Estimates, from a fitted model

Columns: ML-estimated effective electron mass [m₀]; ML-estimated band gap [eV]
magnesium tin arsenide MgSnAs2 | 0.08 1.11
Cd1.15In1.7Sn0.144Sr0.006O4 | 0.22 3.16
calcium sodium phosphide Ca5Na2P4 | 0.60 1.98
thallium zinc cadmium antimonide TlZn0.95Cd0.05Sb (space group No. 62) | 0.17 0.38
europium silver selenide EuAgSe2 | 0.45 1.27
Cd1.15In1.7Ti0.075Sn0.075O4 | 0.23 3.24
EuMn2Zn3BiO10 | 6.8 1.68
thallium copper bismuth selenide Tl0.016Cu0.304Bi2Se3 | 0.20 0.68
Be3.12Hg0.88Se4 | 0.25 2.60
cadmium mercury telluride Cd0.29Hg0.71Te | 0.029 0.18
TeCl3 | 2.1 2.83
MgGeAs2 | 0.10 1.49
PrAl2ZnCoO7 | 2.8 2.85
Cd1.45In1.1Sn0.3825Mn0.0675O4 | 0.21 2.88
SrBeSb2As3 | 0.30 0.59
InTe0.891Ni0.099 | 0.21 0.49
Sr2GeP2 | 0.50 1.03
NaDySe2 | 0.53 3.04
thallium cadmium gallium telluride Tl6CdGa2Te13 | 0.20 0.68
AgBr0.4I0.6 | 0.24 2.36
iron gallium zinc oxide FeGaZn3O6 | 4.0 2.50
Te0.2Se0.8 | 0.20 1.44